# Properties predicted by machine learning for real and hypothetical materials

1. shandite-type Co₃InSnS₂, point defect Br_S: ML-r²SCAN with HSE06 band edges (remark: further charges may be stable) transition level above valence band (+1/0) 0.63 eV
2. Ga₇AlO₁₂ (space group P1̄), point defect Si_Ga: ML-r²SCAN with HSE06 band edges (remark: further charges may be stable) transition level above valence band (+1/0) 4.37 eV
3. Ag₂BaGeTe₂Se₂ (space group P1̄), point defect In_Ba: ML-DD-RSH-CAM (remark: further charges may be stable) transition level above valence band (+1/0) 0.30 eV
4. LiBaAlTe3 (space group Cmcm), Li on Al's site: ML-HSE06 (remark: further charges may be stable) transition level above valence band (+1/0) 0.13 eV
5. In₂AlN₃ (space group Cmc2₁), point defect Cr_In: ML-r²SCAN with HSE06 band edges (remark: further charges may be stable) transition level above valence band (+1/0) 1.76 eV
6. CuHg₂InS₄ (space group Pmn2₁), point defect Mg_Cu: ML-HSE06 (remark: further charges may be stable) transition level above valence band (+1/0) 0.71 eV
7. LaBiPdS₅ (space group P2₁), point defect Mg_La: ML-r²SCAN+rVV10 with HSE06 band edges (remark: further charges may be stable) transition level above valence band (+1/0) 0.19 eV
8. Ge8Te7Se (space group R3m), As on Ge's site: ML-r²SCAN+rVV10 with HSE06 band edges (remark: further charges may be stable) transition level above valence band (+1/0) 0.50 eV
9. BaSi2O2N2 (space group Pbcn), S on N's site: ML-r²SCAN with HSE06 band edges (remark: further charges may be stable) transition level above valence band (+1/0) 4.12 eV
10. ZnRh₂SiS₆ (space group Cm), point defect Ru_Si: ML-HSE06 (remark: further charges may be stable) transition level above valence band (+1/0) 0.26 eV
11. Pb₂AlO₂(SeO₃)₂Cl (space group P2₁), point defect Cl_O: ML-DD-RSH-CAM (remark: further charges may be stable) transition level above valence band (+1/0) 3.33 eV
12. Ca₂OsIO₆ (space group C2/m), point defect H_O: ML-r²SCAN with HSE06 band edges (remark: further charges may be stable) transition level above valence band (+1/0) 0.80 eV
13. Sc2Ga3N5 (space group Pmn21), interstitial N: ML-HSE06 (remark: further charges may be stable) transition level above valence band (+1/0) 1.10 eV
14. SrHg₅H₆C₃O₈ (space group P4/mmm), point defect V_O: ML-HSE06 (remark: further charges may be stable) transition level above valence band (+1/0) 0.83 eV
15. La₃BiO₆ (space group C2/m), point defect Pr_Bi: ML-HSE06 (remark: further charges may be stable; 4f levels left out) transition level above valence band (+1/0) 0.48 eV
16. Sr₂YSbO₆ (space group P2₁/c), point defect W_Sb: ML-r²SCAN with HSE06 band edges (remark: further charges may be stable) transition level above valence band (+1/0) 4.12 eV
17. Mg₂HgCdTe₄ (space group I4̄2m), point defect Li_Mg: ML-HSE06 (remark: further charges may be stable) transition level above valence band (+1/0) 0.16 eV
18. ZnWN₂ (space group P6₃/mmc), point defect Sn_W: ML-r²SCAN with HSE06 band edges (remark: further charges may be stable) transition level above valence band (+1/0) 0.09 eV
19. ScAlIrO₆ (space group P3̄1c), point defect C_O: ML-r²SCAN with HSE06 band edges (remark: further charges may be stable) transition level above valence band (+1/0) 1.46 eV
20. RaSrTi2O6 (space group P4/mmm), O vacancy: ML-r²SCAN with HSE06 band edges (remark: further charges may be stable) transition level above valence band (+1/0) 3.29 eV
21. Sr₂Ge₇O₁₆ (space group P4̄b2), point defect Oᵢ: ML-r²SCAN with HSE06 band edges (remark: further charges may be stable) transition level above valence band (+1/0) 1.71 eV
22. Ta₃TiAl₃CuO₁₅ (space group Pmc2₁), point defect Cuᵢ: ML-r²SCAN with HSE06 band edges (remark: further charges may be stable) transition level above valence band (+1/0) 3.08 eV
23. Ba₂P₂S₆ (space group P2₁/c), point defect V_S: ML-DD-RSH-CAM (remark: further charges may be stable) transition level above valence band (+1/0) 1.22 eV
24. Ag₂V₄O₁₁ (space group C2/m), point defect Hᵢ: ML-r²SCAN with HSE06 band edges (remark: further charges may be stable) transition level above valence band (+1/0) 1.88 eV
25. NdCuS₂ (space group P2₁/c), point defect Lu_Cu: ML-r²SCAN with HSE06 band edges (remark: further charges may be stable; 4f levels left out) transition level above valence band (+1/0) 1.96 eV
26. TmCuO₂ (space group Pnnm), point defect Oᵢ: ML-HSE06 (remark: further charges may be stable; 4f levels left out) transition level above valence band (+1/0) 0.55 eV
27. SrSiN₂ (space group P1̄), point defect Siᵢ: ML-r²SCAN with HSE06 band edges (remark: further charges may be stable) transition level above valence band (+1/0) 2.45 eV
28. C54 RuAl₂, point defect Liᵢ: ML-r²SCAN with HSE06 band edges (remark: further charges may be stable) transition level above valence band (+1/0) 0.59 eV
29. In₃SbP₂ (space group Cc), point defect Se_P: ML-r²SCAN+rVV10 with HSE06 band edges (remark: further charges may be stable) transition level above valence band (+1/0) 0.88 eV
30. MgZn₂N₂ (space group P3̄m1), point defect Hᵢ: ML-r²SCAN with HSE06 band edges (remark: further charges may be stable) transition level above valence band (+1/0) 1.42 eV
31. KRaHgAs (space group F4̄3m), point defect Asᵢ: ML-HSE06 (remark: further charges may be stable) transition level above valence band (+1/0) 0.54 eV
32. double perovskite Sr₂DyNbO₆, point defect W_Nb: ML-r²SCAN with HSE06 band edges (remark: further charges may be stable; 4f levels left out) transition level above valence band (+1/0) 4.00 eV